These calculated values have been blurred a little, so none is exact.

For reference, the approximate r2SCAN+rVV10 with HSE06 band edges barrier height for holes going from the film to the substrate for cubic NaF(100) on a trigonal HfS2(0001) substrate is about -1.4 eV.
With approximate r²SCAN, the unrelaxed W_sep for a film of crystalline Nb3AlN4 on a-Al2O3 (remark: a learned potential made the glass) is 2.35 J/m^2.
Note that the approximate r2SCAN+rVV10 with HSE06 band edges barrier height for holes going from the film to the substrate for rhombohedral GeTe(11-20) on a cubic C(110) substrate is 1.62 eV.
Checked the approximate r2SCAN+rVV10 with HSE06 band edges barrier height for holes going from the film to the substrate for orthorhombic PbZrO3(100) on a cubic RuSi(110) substrate and got -1.10 eV.
